Surrogate-model predictions

compound; symmetry; case; functional; result
zinc-blende GaAs; -; first-neighbour pair formed by the Ga monovacancy and K substituting for Ga; ML-predicted HSE06; complex binding energy with E_F at the valence band's top 1.76 eV
A-La2O3; -; nearest-neighbor pair of an extra, interstitial Na atom and Ge replacing a La atom; ML-estimated HSE06; binding energy for Ge_La(-3) + Na_i(+1) → Ge_La–Na_i(-2) 1 eV
rutile SnO2; P42/mnm; In-on-Sn substitution in the first coordination shell of the Cd_Sn substitutional defect; estimated HSE06; binding energy in the neutral charge state 0.76 eV
cubic BN; -; La on the B site paired with interstitial Cl; ML-estimated HSE06; binding energy, neutral complex from neutral partners 1.01 eV
monoclinic ZrO2; -; P on the O sublattice and the Sc_Zr substitutional defect side by side; ML-HSE06; binding energy with the Fermi level at the host's own trapped hole's level 1.39 eV
antiferrodistortive SrTiO3; -; one Be atom in place of a host Ti atom next to interstitial Na; ML-HSE06; binding energy, neutral complex from neutral partners 2.94 eV
bixbyite In2O3; -; Ge on In's site next to S on O's site; ML-HSE06; binding energy evaluated at the conduction band's bottom 0.36 eV
zinc-blende InP; -; complex of a single Zr atom replacing In and a single Ag atom replacing In at nearest-neighbour separation; estimated HSE06; complex binding energy, Ag_In(-1) + Zr_In(+1) → Ag_In–Zr_In(0) 0.37 eV
bulk 2H-MoS2; -; Nb substituting for Mo directly beside a single Mo vacancy; surrogate HSE06; binding energy (positive if they attract) (between neutral defects) 0.34 eV
anatase TiO2; -; one Li atom in an interstitial position as a nearest neighbour of Be at a site normally held by Ti; ML-predicted HSE06; equilibrium binding energy at mid-gap 0.78 eV
β-Ga2O3; -; nearest-neighbor pair of an extra, interstitial Mn atom and a Ga_i interstitial; ML-predicted HSE06; binding energy (positive if they attract) (Ga_i(+3) + Mn_i(+2) → Ga_i–Mn_i(+5)) -1.46 eV
SiGe, ordered as zinc blende (the real alloy is random); -; 1NN complex of the Ge-on-Si substitution with a single Na interstitial; ML-estimated HSE06; binding energy (positive if they attract) (Ge_Si(0) + Na_i(+1) → Ge_Si–Na_i(+1)) 0.08 eV
3C-SiC; -; Cl substituting for C and P substituting for Si on neighbouring sites; ML-HSE06; binding energy associated with Cl_C(+1) + P_Si(+1) + 2 e⁻ → Cl_C–P_Si(0) 0.87 eV
rutile GeO2; -; interstitial germanium beside tellurium in place of one oxygen atom; ML-estimated HSE06; complex binding energy, Te_O(0) + Ge_i(+4) → Te_O–Ge_i(+4) 0.76 eV
zinc-blende CdTe; -; Si substituting for Te as a nearest neighbour of a vacancy on the Cd sublattice; estimated HSE06; binding energy, neutral complex from neutral partners 1.02 eV
β-Si3N4; P63/m; 1NN complex of substitutional Zr on the Si site with one Hf atom in place of a host Si atom; ML-HSE06; binding energy (positive if they attract) (Hf_Si(0) + Zr_Si(0) + h⁺ → Hf_Si–Zr_Si(+1)) 0.06 eV
cuprite Cu2O; -; first-neighbour pair formed by Ti on the Cu sublattice and Cl substituting for O; estimated HSE06; binding energy evaluated at the valence band's top -0.5 eV
Hf0.5Zr0.5O2 in hafnia's polar orthorhombic form, with Hf and Zr in alternate (001) planes; -; In_Zr-P_Hf complex; ML-HSE06; binding energy at E_F = the conduction band's bottom -0.12 eV
baddeleyite-type HfO2; -; N interstitial beside Ba in place of one Hf atom; estimated HSE06; binding energy of the complex formed via Ba_Hf(-1) + N_i(+2) → Ba_Hf–N_i(+1) 1.99 eV
α-quartz SiO2; -; Se substituting for O next to an extra, interstitial Li atom; ML-estimated HSE06; binding energy, neutral complex from neutral partners 0.48 eV
corundum (Al2O3); -; Sn on the Al site beside P on the Al site; estimated HSE06; fixed-charge binding energy for P_Al(0) + Sn_Al(-1) → P_Al–Sn_Al(-1) 1.33 eV
rhombohedral LaAlO3; R-3c; Sc_La-Ti_La complex; ML-HSE06; neutral binding energy 0.07 eV
silicon; -; Cl_i interstitial paired with interstitial F; ML-HSE06; binding energy, neutral complex from neutral partners 1.94 eV
zircon-type HfSiO4; -; As on the Si site next to a F interstitial; ML-predicted HSE06; binding energy for E_F pinned at the conduction band's bottom -0.71 eV